Estimated by a model fitted to DFT

{"formula": "Pt₂Ge₃(001) (Pnma) deposited on V₃Ge(100) (Pm-3n)", "xc": "ML-r2SCAN+rVV10", "work of separation per unit area [J m-2]": 3.19}
{"formula": "WTe₂(001) (Pmn2₁) deposited on TaRu(110) (P4/mmm)", "xc": "ML-r2SCAN+rVV10", "work of separation per unit area [J m-2]": 1.56}
{"formula": "P63/mmc Tm(10-11) on P63/mmc Hf(0001)", "xc": "ML-r2SCAN+rVV10", "work of separation per unit area [J m-2]": 2.89}
{"formula": "PdAs₂(111) (Pa-3) deposited on Co₂Si(101) (Pnma)", "xc": "ML-r2SCAN+rVV10", "work of separation per unit area [J m-2]": 3.07}
{"formula": "CaZn₂As₂(0001) (P-3m1) deposited on BaMg₂Bi₂(0001) (P-3m1)", "xc": "ML-r2SCAN+rVV10", "work of separation per unit area [J m-2]": 0.94}
{"formula": "CuSe₂(010) (Pnnm) deposited on CuTe(001) (Pmmn)", "xc": "ML-r2SCAN+rVV10", "work of separation per unit area [J m-2]": 0.29}
{"formula": "PdSi(011) (Pnma) deposited on K₂S(110) (Fm-3m)", "xc": "ML-r2SCAN+rVV10", "remark": "this method failed a lab check: work of separation", "work of separation per unit area [J m-2]": 1.03}
{"formula": "TiSe₂(0001) (P-3m1) deposited on Zr(10-10) (P6₃/mmc)", "xc": "ML-r2SCAN+rVV10", "work of separation per unit area [J m-2]": 2.41}
{"formula": "ZrW₂(110) (Fd-3m) deposited on Gd₃NbO₇(100) (Cmcm)", "xc": "ML-r2SCAN+rVV10", "remark": "this method failed a lab check: work of separation", "work of separation per unit area [J m-2]": 2.72}
{"formula": "TiAl(101) bonded to TiC(001) (rock salt type)", "xc": "ML-r2SCAN+rVV10", "remark": "this method has passed no lab check, and failed one on pairs that react", "interface separation energy [J m-2]": 2.89}
{"formula": "YbSi₂(11-20) (P6/mmm) deposited on MgO₂H₂(0001) (P-3m1)", "xc": "ML-r2SCAN+rVV10", "remark": "this method failed a lab check: work of separation", "work of separation per unit area [J m-2]": 0.62}
{"formula": "Ta₂B(101) (I4/mcm) deposited on Ta₂AlC(0001) (P6₃/mmc)", "xc": "ML-r2SCAN+rVV10", "work of separation per unit area [J m-2]": 4.96}
{"formula": "La(001) bonded to Si₃N₄(10−10) (β-silicon nitride structure)", "xc": "ML-r2SCAN+rVV10", "remark": "this method failed its lab check", "interface separation energy [J m-2]": 2.24}
{"formula": "Mg₂Si(111) (Fm-3m) deposited on Pr₂O₃(01-11) (P-3m1)", "xc": "ML-r2SCAN+rVV10", "work of separation per unit area [J m-2]": 1.04}
{"formula": "P-6m2 MoP(10-10) on I41/a SrZnF4(101)", "xc": "ML-r2SCAN+rVV10", "remark": "this method failed a lab check: work of separation", "work of separation per unit area [J m-2]": 0.77}
{"formula": "Fd-3m YIr2(110) on P63/mmc Tl(0001)", "xc": "ML-r2SCAN+rVV10", "work of separation per unit area [J m-2]": 2.28}
{"formula": "V₅Si₃(100) (I4/mcm) deposited on AuBr(001) (P4₂/ncm)", "xc": "ML-r2SCAN+rVV10", "remark": "this method failed a lab check: work of separation", "work of separation per unit area [J m-2]": 1.99}
{"formula": "LaTe(100) (Fm-3m) deposited on TaSi₂(10-10) (P6₄22)", "xc": "ML-r2SCAN+rVV10", "work of separation per unit area [J m-2]": 1.82}
{"formula": "Mo₂B(101) (I4/mcm) deposited on Bi₂Sn₂O₇(110) (Fd-3m)", "xc": "ML-r2SCAN+rVV10", "remark": "this method failed a lab check: work of separation", "work of separation per unit area [J m-2]": 2.13}
{"formula": "Cmcm Hf3AlN(001) on P63/mmc Mg(10-11)", "xc": "ML-r2SCAN+rVV10", "work of separation per unit area [J m-2]": 2.53}
{"formula": "Ce(001) on ZrO2(111) (baddeleyite structure)", "xc": "ML-r2SCAN+rVV10", "remark": "this method failed a lab check: a work of adhesion's change between two substrates", "interface separation energy [J m-2]": 1.81}
{"formula": "NiF₂(100) (P4₂/mnm) deposited on Na₄OI₂(001) (I4/mmm)", "xc": "ML-r2SCAN+rVV10", "work of separation per unit area [J m-2]": 0.48}
{"formula": "Pt₂B(0001) (P6₃/mmc) deposited on BN(0001) (P6₃/mmc)", "xc": "ML-r2SCAN+rVV10", "remark": "this method failed a lab check: work of separation", "work of separation per unit area [J m-2]": 0.51}
{"formula": "NbAu₂(11-20) (P6/mmm) deposited on CaSe(100) (Fm-3m)", "xc": "ML-r2SCAN+rVV10", "remark": "this method failed a lab check: work of separation", "work of separation per unit area [J m-2]": 1.3}
{"formula": "TiC(100) (Fm-3m) deposited on ThGe(100) (Fm-3m)", "xc": "ML-r2SCAN+rVV10", "work of separation per unit area [J m-2]": 2.36}
{"formula": "Rh(111) (Fm-3m) deposited on W₅Si₃(110) (I4/mcm)", "xc": "ML-r2SCAN+rVV10", "work of separation per unit area [J m-2]": 5.14}
{"formula": "P63/mmc Be(10-11) on Pm-3n Nb3Au(110)", "xc": "ML-r2SCAN+rVV10", "work of separation per unit area [J m-2]": 4.3}
{"formula": "HfSiS(001) (P4/nmm) deposited on CuAl(11-2) (C2/m)", "xc": "ML-r2SCAN+rVV10", "work of separation per unit area [J m-2]": 0.78}
{"formula": "MgGeN₂(010) (Pna2₁) deposited on Sr₂Si(001) (Pnma)", "xc": "ML-r2SCAN+rVV10", "work of separation per unit area [J m-2]": 1.08}
{"formula": "AgGaTe₂(101) (I-42d) deposited on YPtSb(100) (F-43m)", "xc": "ML-r2SCAN+rVV10", "work of separation per unit area [J m-2]": 1.15}
{"formula": "CuAu(001) (P4/mmm) deposited on SiTe₂(01-11) (P-3m1)", "xc": "ML-r2SCAN+rVV10", "work of separation per unit area [J m-2]": 1.93}
{"formula": "Ni₃C(01-12) (R-3c) deposited on BP(110) (F-43m)", "xc": "ML-r2SCAN+rVV10", "remark": "this method failed a lab check: work of separation", "work of separation per unit area [J m-2]": 3.34}